Estimates, from a fitted model

For each compound: ML-estimated volume per atom [Å³]; ML-estimated bulk modulus B [GPa]
Zn$_{3}$Cu$_{6}$As$_{4}$S$_{12}$ = 19.37 64
ScTi = 20.8 73
Dy$_{6}$Fe$_{2}$SO$_{11}$ = 13.83 146
Na2As2Ni = 21.1 34.4
Sc(HO)3 = 8.86 52
CsB2.7Al0.3O2NH2 = 14.88 21.4
SmFe2Br8 = 30.3 15.2
Rb$_{3}$Tm$_{4}$FeMo$_{6}$O$_{27}$ = 15.67 66